## Mo2N(100) deposited on Bi2Te3(0001)
ML-r²SCAN+rVV10 with HSE06 band edges results
remark: this method failed a lab check
n-type SBH: -0.77 eV

## TlBrCl4 (space group #140), (111) face
ML-r2SCAN results
surface energy per unit area: 0.07 J/m2

## bilayer Bi3Se4
ML-r²SCAN+rVV10 results
remark: this method failed a lab check
work of separation: 0.315 J/m2

## Sc4Co7Ge6 (space group #229)
ML-r2SCAN results
predicted E_gap: 0.00 eV